Estimated by a model fitted to DFT

Calculations on Ru$_{2}$B$_{3}$(10$\bar{1}$0)/CsBr(110) with estimated r2SCAN+rVV10 (remark: this method failed a lab check: work of separation) yield an interfacial work of separation of 0.59 J m-2.
With estimated r2SCAN+rVV10, we obtain for Fm-3m Rb2PbCl6(111) on F-43m BeSe(111)A an interfacial work of separation of 1.04 J m-2.
With estimated r2SCAN+rVV10, we obtain for RbLaS2(10-14) on top of tetragonal ZrO2(100) an interfacial work of separation of 0.66 J m-2.
Calculations on TmIn$_{3}$(111)/Hf$_{3}$AlN(001) with estimated r2SCAN+rVV10 yield an interfacial work of separation of 2.57 J m-2.
Calculations on P-3m1 PtSe2(0001) on P63/mmc Os(0001) with estimated r2SCAN+rVV10 yield an interfacial work of separation of 1.67 J m-2.
Calculations on LaPb$_{3}$(111)/Ba$_{2}$BiSbO$_{6}$(0001) with estimated r2SCAN+rVV10 (remark: this method failed a lab check: work of separation) yield an interfacial work of separation of 1.13 J m-2.
With estimated r2SCAN+rVV10, we obtain for Mo(110) on LaGaO3(120) (orthorhombic perovskite structure) (remark: this method failed a lab check: a work of adhesion's change between two substrates) an interfacial work of separation of 1.92 J m-2.
With estimated r2SCAN+rVV10, we obtain for Fm-3m Au(110) on Fm-3m BaF2(110) (remark: this method failed a lab check: work of separation) an interfacial work of separation of 0.45 J m-2.
Calculations on bcc W(110)/Li$_{2}$PdO$_{2}$(011) with estimated r2SCAN+rVV10 (remark: this method failed a lab check: work of separation) yield an interfacial work of separation of 1.92 J m-2.
Calculations on Ag$_{3}$Sn(001)/RbHoO$_{2}$(0001) with estimated r2SCAN+rVV10 (remark: this method failed a lab check: work of separation) yield an interfacial work of separation of 0.4 J m-2.
Calculations on LuPd(110)/Mo$_{3}$Si(100) with estimated r2SCAN+rVV10 yield an interfacial work of separation of 3.43 J m-2.
With estimated r2SCAN+rVV10, we obtain for Pm-3n V3Si(110) on P6422 TaSi2(10-10) an interfacial work of separation of 5.74 J m-2.
Calculations on ScAl$_{3}$(110)/ThNiSn(110) with estimated r2SCAN+rVV10 (remark: this method failed a lab check: work of separation) yield an interfacial work of separation of 1.96 J m-2.
With estimated r2SCAN+rVV10, we obtain for MoSi$_{2}$(110)/Mo$_{2}$C(010) an interfacial work of separation of 4.42 J m-2.
With estimated r2SCAN+rVV10, we obtain for I41md NbP(103) on I41/amd ScVO4(101) (remark: this method failed a lab check: work of separation) an interfacial work of separation of 0.69 J m-2.
With estimated r2SCAN+rVV10, we obtain for Gd$_{2}$BiO$_{2}$(001)/TiGa$_{3}$(101) an interfacial work of separation of 2.26 J m-2.